Estimated by a model fitted to DFT

Formula  Functional  Remark  Work of separation [J/m^2]
SrHg(100) (Pm-3m)/LaScO3(001) (Pnma)  ML-estimated r²SCAN+rVV10  this method failed a lab check: work of separation  1
TmTl(111) (Pm-3m)/Ga2O3(10-11) (R-3c)  ML-estimated r²SCAN+rVV10  this method failed a lab check: work of separation  3.1
Ni3Si(100) (Pm-3m)/Cr5B3(001) (I4/mcm)  ML-estimated r²SCAN+rVV10  -  6.1
I-42m V3S(110) on Fm-3m Rb2TeCl6(100)  ML-estimated r²SCAN+rVV10  this method failed a lab check: work of separation  0.5
NbC(100) (Fm-3m)/YPt2(111) (Fd-3m)  ML-estimated r²SCAN+rVV10  -  2.6
Nb2Se(001) (C2/m)/PdTe(10-10) (P63/mmc)  ML-estimated r²SCAN+rVV10  -  0.9
Fm-3m Pt(111) on P42/nmc Nb4O5(100)  ML-estimated r²SCAN+rVV10  -  4.6
LaCrO3(100) (Pnma)/AlAs(110) (F-43m)  ML-estimated r²SCAN+rVV10  -  2.1
Nb3B4(101) (Immm)/BaSnF6(01-12) (R-3)  ML-estimated r²SCAN+rVV10  this method failed a lab check: work of separation  1.9
R-3c LaCuO3(11-20) on R-3m Ca2AsI(10-14)  ML-estimated r²SCAN+rVV10  this method failed a lab check: work of separation  1.7
Pd13Te3(111) (Fd-3m)/CaAg(010) (Cmcm)  ML-estimated r²SCAN+rVV10  -  2.9
I-42d SiO2(110) on Fd-3m ZnAl2S4(100)  ML-estimated r²SCAN+rVV10  -  1.9
P6222 NbSi2(0001) on P4/mmm NbIr(101)  ML-estimated r²SCAN+rVV10  -  4.7
Pm-3m VRh3(110) on I-42d CuGaSe2(110)  ML-estimated r²SCAN+rVV10  this method failed a lab check: work of separation  2.6
Ir2P(110) (Fm-3m)/MnSe(100) (Fm-3m)  ML-estimated r²SCAN+rVV10  this method failed a lab check: work of separation  1.6
Fm-3m CaO(100) on P21/c Ba3P14(010)  ML-estimated r²SCAN+rVV10  -  0.4
Pd7Se4(010) (P21212)/Ru(10-10) (P63/mmc)  ML-estimated r²SCAN+rVV10  -  3.3
Pnma Ba3GeO(010) on I4/mmm Ba4As2O(001)  ML-estimated r²SCAN+rVV10  -  0.9
MoP2(010) (Cmc21)/BaH2(001) (Pnma)  ML-estimated r²SCAN+rVV10  this method failed a lab check: work of separation  0.7
PtIn2(111) (Fm-3m)/Tc(10-10) (P63/mmc)  ML-estimated r²SCAN+rVV10  -  2.8
TmAu(110) (Pm-3m)/Cr(111) (Im-3m)  ML-estimated r²SCAN+rVV10  -  2.7
Pd20Te7(11-20) (R-3)/InTe(111) (Fm-3m)  ML-estimated r²SCAN+rVV10  -  1.7
Ni3Si(100) (Pm-3m)/Nb2Se(001) (C2/m)  ML-estimated r²SCAN+rVV10  -  2.7
Fm-3m PtSn2(111) on R-3m RbLaSe2(0001)  ML-estimated r²SCAN+rVV10  this method failed a lab check: work of separation  0.3
HfSiO4(100) (I41/amd)/GeTe(11-20) (R3m)  ML-estimated r²SCAN+rVV10  -  0.7
Cu3Sn(021) (Pmmn)/Ni2Si(101) (Pnma)  ML-estimated r²SCAN+rVV10  -  2.8
YGe(010) (Cmcm)/Sr2Sn(001) (Pnma)  ML-estimated r²SCAN+rVV10  this method failed a lab check: work of separation  1.1
Co2MnSi(110) (Fm-3m)/Na(110) (Im-3m)  ML-estimated r²SCAN+rVV10  -  1.4
ScSi(001) (Cmcm)/GeO2(100) (P42/mnm)  ML-estimated r²SCAN+rVV10  this method failed a lab check: work of separation  1.9
HoTl(110) (Pm-3m)/Nb5Si3(101) (I4/mcm)  ML-estimated r²SCAN+rVV10  -  2.8
ScPt3(100) (Pm-3m)/NaI(100) (Fm-3m)  ML-estimated r²SCAN+rVV10  this method failed a lab check: work of separation  0.8
MnAs(10-10) (P63/mmc)/Cr2AlC(0001) (P63/mmc)  ML-estimated r²SCAN+rVV10  -  3.2